Values estimated by a neural network for real and hypothetical materials (not first-principles results).

Calculations on the orthorhombic AlTaO4(010)/tetragonal CaWO4(001) interface, lattice match 2 with ML-r2SCAN+rVV10 (remark: this method failed a lab check) yield a work of separation of 1.47 J/m². Calculations on the cubic Rb2Te(111)/trigonal MgBe2N2(0001) interface with ML-r2SCAN+rVV10 (remark: this method failed a lab check) yield a work of separation of 0.19 J/m².